# Machine-learning estimates for materials that may not exist (not calculations)

When substitutional Si on the Ga site (SiGa) in CdGa4As4Se in R3m is calculated with ML-hybrid DFT (HSE06) (remark: further charges may be stable), the charge-state transition level (+1/0) referenced to the VBM is 1.13 eV.
When substitutional Te on the As site (TeAs) in pyrite-type platinum diarsenide is calculated with ML-r2SCAN with HSE06 band edges (remark: further charges may be stable), the charge-state transition level (+1/0) referenced to the VBM is 0.58 eV.
We ran ML-r2SCAN+rVV10 with HSE06 band edges on substitutional Br on the Te site (BrTe) in TeSeN4 in P2_1/m (remark: further charges may be stable) and found that its charge-state transition level (+1/0) referenced to the VBM is 0.88 eV.
When Lu vacancy in LuYS3 in Cmcm is calculated with ML-hybrid DFT (HSE06) (remark: further charges may be stable), the charge-state transition level (+1/0) referenced to the VBM is 0.42 eV.
When substitutional F on the O site (FO) in Ag2InAlO4 in P-3m1 is calculated with ML-hybrid DFT (HSE06) (remark: further charges may be stable), the charge-state transition level (+1/0) referenced to the VBM is 1.96 eV.
When Si on Ga's site in CaGa2O4 in P21/c is calculated with ML-r2SCAN with HSE06 band edges (remark: further charges may be stable), the charge-state transition level (+1/0) referenced to the VBM is 4.91 eV.
We ran ML-hybrid DFT (HSE06) on substitutional N on the O site (NO) in Fe2GeO5 in C2/c (remark: further charges may be stable) and found that its charge-state transition level (+1/0) referenced to the VBM is 1.03 eV.
We ran ML-hybrid DFT (HSE06) on antisite Al on the O sublattice (AlO) in silver aluminate (AgAlO2) in I-42d (remark: further charges may be stable) and found that its charge-state transition level (+1/0) referenced to the VBM is 1.86 eV.
When N vacancy in Zn2GeSiN4 in Pmn21 is calculated with ML-hybrid DFT (HSE06) (remark: further charges may be stable), the charge-state transition level (+1/0) referenced to the VBM is 2.96 eV.
We ran ML-r2SCAN with HSE06 band edges on a Rb self-interstitial (Rb_i) in rubidium metavanadate (RbVO3) in Pbcm (remark: further charges may be stable) and found that its charge-state transition level (+1/0) referenced to the VBM is 3.42 eV.
When antisite Zn on the O sublattice (ZnO) in Ca3Mg9MnZn3O16 in P1 is calculated with ML-r2SCAN with HSE06 band edges (remark: further charges may be stable), the charge-state transition level (+1/0) referenced to the VBM is 2.37 eV.
We ran ML-r2SCAN with HSE06 band edges on Sr on O's site in CaZnO2 in Cmcm (remark: further charges may be stable) and found that its charge-state transition level (+1/0) referenced to the VBM is 3.15 eV.
When substitutional Be on the Na site (BeNa) in sodium sulphide (Na2S) in Fm-3m is calculated with ML-hybrid DFT (HSE06) (remark: further charges may be stable), the charge-state transition level (+1/0) referenced to the VBM is 3.39 eV.
We ran ML-DD-RSH-CAM on antisite O on the Sb sublattice (OSb) in In3B3Sb2O6 in C2/m (remark: further charges may be stable) and found that its charge-state transition level (+1/0) referenced to the VBM is 0.87 eV.
When H at an interstitial site (H_i) in ZnCd3Te4 in P-4m2 is calculated with ML-hybrid DFT (HSE06) (remark: further charges may be stable), the charge-state transition level (+1/0) referenced to the VBM is 1.15 eV.
We ran ML-hybrid DFT (HSE06) on Cl on O's site in Mg3WO6 in R-3 (remark: further charges may be stable) and found that its charge-state transition level (+1/0) referenced to the VBM is 3.85 eV.
We ran ML-DD-RSH-CAM on a Cl self-interstitial (Cl_i) in RbSrCl3 in Pnma (remark: further charges may be stable) and found that its charge-state transition level (+1/0) referenced to the VBM is 2.85 eV.
We ran ML-DD-RSH-CAM on Mg on Ga's site in GaAl7O12 in R-3 (remark: further charges may be stable) and found that its charge-state transition level (+1/0) referenced to the VBM is 1.35 eV.
When substitutional Hf on the Fr site (HfFr) in Fr2TlF3 in I4cm is calculated with ML-r2SCAN with HSE06 band edges (remark: further charges may be stable), the charge-state transition level (+1/0) referenced to the VBM is 3.56 eV.
We ran ML-hybrid DFT (HSE06) on O vacancy in C30H28B2N2O4 in P-1 (remark: further charges may be stable) and found that its charge-state transition level (+1/0) referenced to the VBM is 0.94 eV.
When antisite Sb on the S sublattice (SbS) in ScSnSbS5 in C2/m is calculated with ML-hybrid DFT (HSE06) (remark: further charges may be stable), the charge-state transition level (+1/0) referenced to the VBM is 0.74 eV.
We ran ML-DD-RSH-CAM on antisite Te on the Zr sublattice (TeZr) in GaZrTe3 in R-3 (remark: further charges may be stable) and found that its charge-state transition level (+1/0) referenced to the VBM is 0.23 eV.
We ran ML-r2SCAN with HSE06 band edges on an O self-interstitial (O_i) in Ra7Cr8P4O40 in I4_1/a (remark: further charges may be stable) and found that its charge-state transition level (+1/0) referenced to the VBM is 1.06 eV.
We ran ML-r2SCAN with HSE06 band edges on substitutional P on the Cd site (PCd) in Cd2GeSe4 in I-42m (remark: further charges may be stable) and found that its charge-state transition level (+1/0) referenced to the VBM is 1.56 eV.
We ran ML-r2SCAN+rVV10 with HSE06 band edges on a Tl self-interstitial (Tl_i) in Th5Tl10Te9S6 in Pc (remark: further charges may be stable) and found that its charge-state transition level (+1/0) referenced to the VBM is 1.26 eV.
When a Sr self-interstitial (Sr_i) in SrMg2Sb2 in P-3m1 is calculated with ML-hybrid DFT (HSE06) (remark: further charges may be stable), the charge-state transition level (+1/0) referenced to the VBM is 1.48 eV.
We ran ML-hybrid DFT (HSE06) on an As-site vacancy (VAs) in BaBe2As2 in I4/mmm (remark: further charges may be stable) and found that its charge-state transition level (+1/0) referenced to the VBM is 0.98 eV.
When H at an interstitial site (H_i) in Mo2O4(P2O7) in Pnma is calculated with ML-r2SCAN with HSE06 band edges (remark: further charges may be stable), the charge-state transition level (+1/0) referenced to the VBM is 2.94 eV.
We ran ML-r2SCAN with HSE06 band edges on substitutional N on the O site (NO) in TiSnO4 in I4_1md (remark: further charges may be stable) and found that its charge-state transition level (+1/0) referenced to the VBM is 0.54 eV.
When substitutional Cl on the S site (ClS) in indium(III) sulfide (In2S3) in I4_1/amd is calculated with ML-r2SCAN with HSE06 band edges (remark: further charges may be stable), the charge-state transition level (+1/0) referenced to the VBM is 1.84 eV.
When Cd vacancy in CdGaAsS in R3m is calculated with ML-DD-RSH-CAM (remark: further charges may be stable), the charge-state transition level (+1/0) referenced to the VBM is 0.20 eV.
When interstitial N in Sr7SiN6 in Pbcn is calculated with ML-hybrid DFT (HSE06) (remark: further charges may be stable), the charge-state transition level (+1/0) referenced to the VBM is 1.14 eV.